# Surrogate-model predictions for materials that may not exist (not calculations)

Compound, Symmetry, Method, Remark, Result
SrTiO3(100) [Pm-3m] covered by Nb(100) [Im-3m], -, ML-r2SCAN+rVV10 with HSE06 band edges, this method failed a lab check, Φ_Bn 0.27 eV
triclinic BeCrSn2W2O12, #2, ML-HSE06 hybrid DFT, -, electronic contribution to the dielectric constant 5.02
Al2Ni7SnO12, P-4, ML-r2SCAN meta-GGA, -, electronic contribution to the dielectric constant 4.58
orthorhombic hafnium manganese silicide Hf2Mn3Si, #63, ML-DFT (PBEsol), -, intrinsic resistivity at 300 K 102 μΩ·cm
B2Pb4AuF16, P2, ML-HSE06 hybrid DFT, -, estimated E_gap 2.66 eV
film of V3Sn(110) [Pm-3n] on Bi2O2Se(101) [I4/mmm], -, ML-r2SCAN+rVV10, this method failed a lab check, work of separation 3.49 J/m²
amorphous Ho0.9Al0.1O1.5 on monolayer MoS2, -, ML-r2SCAN with hybrid band edges, a learned potential made the glass; this method failed a lab check; 4f levels left out, electron injection barrier 3.34 eV
amorphous As88Ta12 oxynitride with 12% N, -, ML-r2SCAN meta-GGA, a learned potential made the glass, estimated band gap including tail states 2.72 eV
rhombohedral MgGa6Co4Ni4Ge (2-1-16), #146, ML-r2SCAN meta-GGA, -, work function 4.44 eV
orthorhombic KBiTiVO6, #28, ML-r2SCAN meta-GGA, -, bulk modulus 63 GPa
glassy GeSiSbTe (atomic ratio Ge:Si:Sb:Te = 22:19:34:25), -, ML-r2SCAN+rVV10, a learned potential made the glass, modulus of elasticity 36.9 GPa
Mn2Nb4Co12Ir, R-3, ML-r2SCAN meta-GGA, -, E_form -0.10 eV atom⁻¹
glassy AgGeTeSe (atomic ratio Ag:Ge:Te:Se = 5:54:28:13), -, ML-r2SCAN with HSE06's shift, a learned potential made the glass; this method failed a lab check, estimated optical gap E_opt from Tauc extrapolation 0.32 eV
Ag3Al on amorphous Al2O3, -, ML-r2SCAN meta-GGA, a learned potential made the glass; this method failed a lab check, effective work function 3.96 eV
orthorhombic intermetallic Ta5Zn3, #58, ML-r2SCAN meta-GGA, -, mean linear CTE at 300 K 7.8 ppm/°C
Bi(0001) in contact with ZnWO4(010), -, ML-r2SCAN+rVV10, this method failed a lab check, work of separation 0.35 J/m²